# Neural-network predictions for materials that may not exist (not calculations)

We ran ML-r2SCAN+rVV10 on amorphous Ge61Se39 (remark: a learned potential made the glass) and found that its Young's modulus is 43 GPa.

When amorphous Si0.5Ca0.36Al0.14O1.57 is calculated with ML-r2SCAN+rVV10 (remark: a learned potential made the glass), the Young's modulus is 74 GPa.

When melt-quenched amorphous In14Ge34Te33Se19 is calculated with ML-r2SCAN+rVV10 (remark: a learned potential made the glass), the Young's modulus is 30 GPa.

We ran ML-r2SCAN+rVV10 on amorphous As52In30Ge18 oxide (remark: a learned potential made the glass) and found that its Young's modulus is 63 GPa.

We ran ML-r2SCAN+rVV10 on amorphous C65H35 at 2.171 g/cm³ (remark: a learned potential made the glass) and found that its Young's modulus is 234 GPa.

When melt-quenched amorphous (ZnO)0.48(BaO)0.3(GeO2)0.22 is calculated with ML-r2SCAN+rVV10 (remark: a learned potential made the glass), the Young's modulus is 57 GPa.

When melt-quenched amorphous Ge0.7Al0.3O0.758N0.728 is calculated with ML-r2SCAN+rVV10 (remark: a learned potential made the glass), the Young's modulus is 127 GPa.

When melt-quenched amorphous Al0.57Si0.43O0.605N0.74 is calculated with ML-r2SCAN+rVV10 (remark: a learned potential made the glass), the Young's modulus is 194 GPa.